Approximate values: calculated results with some random noise added.

With the approximate HSE functional, the segregation energy from bulk In<sub>0.25</sub>Ga<sub>0.75</sub>N for substitutional Bi on the N site at the In<sub>0.25</sub>Ga<sub>0.75</sub>N/GaN(0001) interface (2.85×10¹⁴ per cm²) works out to about 0.0 eV.
The approximate HSE06 + spin-orbit coupling result for the segregation energy relative to the bulk of the Sn-doped a-Mo<sub>0.33</sub>Si<sub>0.67</sub>/Si contact (sample 3, dopant on Si site 1 in plane 3, with 4 Si neighbors) is about 0.19 eV.
Method: approximate r²SCAN; property: E(+1/+2) - E<sub>VBM</sub>; structure: a C<sub>O</sub>-Na<sub>i</sub> pair in alpha-quartz SiO<sub>2</sub> (P3<sub>2</sub>21) (remark: C_O–Na_i(+2) may not be converged; C_O–Na_i(+1) is lower with its parts further apart); value: 0.3 eV.
Note on Cu as an interstitial at the interface of Ge on Si(110) (1.59×10¹⁴ per cm²) (remark: another sort of site lies lower): interfacial segregation energy (Ge bulk reference) with approximate HSE is about -0.25 eV.
For vanadium migration by the vacancy mechanism in Ru (P63/mmc, hcp, on Ru's site, paired with a vacancy of Ru), approximate r²SCAN gives the vacancy formation energy as about 3.05 eV.
With the approximate r2SCAN+rVV10 with HSE06 band edges functional, the valence band lineup (film measured from the substrate) for a film of Li<sub>2</sub>O(111) on SnO<sub>2</sub>(101) works out to about 1.7 eV.
We report the approximate r2SCAN+rVV10 with HSE06 band edges conduction band lineup (film measured from the substrate) for a film of NiO(100) on Ba<sub>2</sub>MgWO<sub>6</sub>(100) as 2.0 eV.
